A fitted model's guesses for real and hypothetical materials:

Zn6ScAl(BO3)6 in R-3, No. 148 was studied in ML-r2SCANh, where its predicted min. direct gap equals 5.8 eV.
Within ML-r2SCAN+rVV10, Y6IrBr10 in P-1, No. 2 is found to have an energy separation to the next conduction band of the same spin of 0.7 eV.
strontium copper tellurate in I4/mmm, No. 139 was studied in ML-r2SCAN+U, where its saturation magnetization equals 0.00 T.
Within ML-DFT-HSE06, K2TcF7 in C2/c is found to have a predicted min. direct gap of 3.1 eV.
Within ML-DFT-HSE06, ordered In0.75Ga0.25Bi in P-43m, No. 215 is found to have a cell volume per atom of 36 A^3/atom.
LuSeI in Pmmn, No. 59 was studied in ML-r2SCAN+rVV10, where its hole mass parallel to the c-axis equals 2.8 m0.
MgFe2Mo2Pt4Rh2 in P222, No. 16 was studied in ML-DFT-r2SCAN, where its longitudinal elastic wave velocity (v_l) equals 5.1 km s⁻¹.
Within ML-DFT-r2SCAN, GaSn3 in Cmmm, No. 65 is found to have an imaginary part of the interband dielectric function at 0.75 eV of 63.
Sr2GeO4 in Pnma was studied in ML-r2SCAN shifted to the HSE06 gap, where its theoretical maximum power conversion efficiency of a 0.5 μm thick solar cell from direct absorption equals 0 %.
U2Co2NiB6 in Cmmm, No. 65 was studied in ML-DFT-r2SCAN, where its elastic stiffness C44 equals 164 GPa.
Ca12Co35PtB24 in Cmmm, No. 65 was studied in ML-DFT-r2SCAN, where its absolute spin polarisation at the Fermi level equals 1 %.
K5RbCaGa2Te7 in C2/m was studied in ML-r2SCAN shifted to the HSE06 gap, where its Abbe coefficient equals 8.